Estimated by a model fitted to DFT

body-centered cubic W(110) grown on ErSb(100) by estimated r²SCAN+rVV10 → work of separation 2.61 J/m²